Learned estimates of DFT results (not simulated directly).

[ML-r2SCAN+rVV10] non-crystalline Hf0.88Al0.07La0.05O1.94 (remark: a learned potential made the glass): density = 8.99 g cm⁻³
[ML-r2SCAN+rVV10] non-crystalline Hf0.45Si0.38Al0.17O1.92 (remark: a learned potential made the glass): density = 5.63 g cm⁻³
[ML-r2SCAN+rVV10] non-crystalline Zr0.42Hf0.29Lu0.15Ti0.14O1.93 (remark: a learned potential made the glass): density = 7.05 g cm⁻³
[ML-r2SCAN meta-GGA] a-Ta0.35Mo0.33B0.32 (remark: a learned potential made the glass): density = 12.08 g cm⁻³
[ML-r2SCAN+rVV10] non-crystalline silicon aluminum boron zirconium oxynitride (Si0.59Al0.23B0.14Zr0.04O1.412N0.269) (remark: a learned potential made the glass): density = 2.56 g cm⁻³
[ML-r2SCAN+rVV10] non-crystalline Ca0.52Al0.27Zn0.21O1.14 (remark: a learned potential made the glass): density = 3.42 g cm⁻³
[ML-r2SCAN+rVV10] non-crystalline Si0.54P0.35Na0.11O2.01 (remark: a learned potential made the glass): density = 2.35 g cm⁻³
[ML-r2SCAN+rVV10] non-crystalline Ti0.63Ta0.2Te0.17O2.1 (remark: a learned potential made the glass): density = 5.17 g cm⁻³
[ML-r2SCAN+rVV10] amorphous Hf64Sb18Lu14Al4 oxynitride with 50% N (remark: a learned potential made the glass): density = 9.07 g cm⁻³
[ML-r2SCAN+rVV10] amorphous Se79Zr15Al6 oxynitride with 50% N (remark: a learned potential made the glass): density = 4.23 g cm⁻³
[ML-r2SCAN+rVV10] non-crystalline phosphorus titanium yttrium oxynitride (P0.51Ti0.28Y0.21O1.564N0.391) (remark: a learned potential made the glass): density = 3.61 g cm⁻³
[ML-r2SCAN meta-GGA] non-crystalline B0.97Se0.03 (remark: a learned potential made the glass): density = 4.52 g cm⁻³
[ML-r2SCAN+rVV10] amorphous Si91In9 oxynitride with 10% N (remark: a learned potential made the glass): density = 2.66 g cm⁻³
[ML-r2SCAN+rVV10] amorphous Zn80S20 oxide (remark: a learned potential made the glass): density = 4.82 g cm⁻³
[ML-r2SCAN+rVV10] non-crystalline lanthanum aluminum oxynitride (La0.5Al0.5O0.6N0.6) (remark: a learned potential made the glass): density = 5.09 g cm⁻³
[ML-r2SCAN+rVV10] non-crystalline La0.74Al0.16Ti0.1O1.55 (remark: a learned potential made the glass): density = 5.71 g cm⁻³
[ML-r2SCAN meta-GGA] a-Ta0.67Nb0.28B0.05 (remark: a learned potential made the glass): density = 13.72 g cm⁻³
[ML-r2SCAN+rVV10] non-crystalline Te0.79Sb0.18Nb0.03 (remark: a learned potential made the glass): density = 5.83 g cm⁻³
[ML-r2SCAN+rVV10] amorphous Ti75As25 oxide (remark: a learned potential made the glass): density = 3.93 g cm⁻³
[ML-r2SCAN+rVV10] non-crystalline Ga0.52Ta0.48O1.98 (remark: a learned potential made the glass): density = 6.47 g cm⁻³
[ML-r2SCAN+rVV10] non-crystalline hafnium zirconium oxynitride (Hf0.96Zr0.04O0.878N0.748) (remark: a learned potential made the glass): density = 9.92 g cm⁻³
[ML-r2SCAN meta-GGA] a-Ga0.66Ta0.34 (remark: a learned potential made the glass): density = 10.49 g cm⁻³
[ML-r2SCAN+rVV10] non-crystalline Te0.96Sb0.04 (remark: a learned potential made the glass): density = 5.80 g cm⁻³
[ML-r2SCAN+rVV10] amorphous Si53Y43Ca4 oxide (remark: a learned potential made the glass): density = 3.73 g cm⁻³
[ML-r2SCAN+rVV10] non-crystalline In0.62Si0.21Sn0.09Zn0.08O1.61 (remark: a learned potential made the glass): density = 5.85 g cm⁻³
[ML-r2SCAN+rVV10] non-crystalline Al0.63Si0.22Y0.15O1.61 (remark: a learned potential made the glass): density = 3.31 g cm⁻³
[ML-r2SCAN+rVV10] non-crystalline Hf0.32Nb0.28Si0.21Y0.19O2.04 (remark: a learned potential made the glass): density = 5.73 g cm⁻³
[ML-r2SCAN meta-GGA] a-Zr0.76Ca0.24 (remark: a learned potential made the glass): density = 4.80 g cm⁻³
[ML-r2SCAN meta-GGA] a-Ni0.72Fe0.16La0.12 (remark: a learned potential made the glass): density = 8.25 g cm⁻³
[ML-r2SCAN+rVV10] non-crystalline Zn0.46Si0.29W0.19In0.06O1.7 (remark: a learned potential made the glass): density = 4.92 g cm⁻³
[ML-r2SCAN meta-GGA] a-Co0.54Nb0.25Hf0.14Y0.07 (remark: a learned potential made the glass): density = 9.43 g cm⁻³
[ML-r2SCAN+rVV10] non-crystalline Pb0.91Ti0.06Nb0.03O1.1 (remark: a learned potential made the glass): density = 7.81 g cm⁻³